Surrogate-model predictions

We ran ML-DFT-HSE06 on the Ta-Y pair (TaLa–YLa) in A-La2O3 (remark: shallow levels aren't counted) and found that its transition level ε(0/2-) measured down from the CBM is 0.31 eV.
We ran ML-DFT-HSE06 on the C-Hf pair (CMo–HfMo) in molybdenite (MoS2) (#194) (remark: shallow levels aren't counted) and found that its transition level ε(-/2-) measured down from the CBM is 0.78 eV.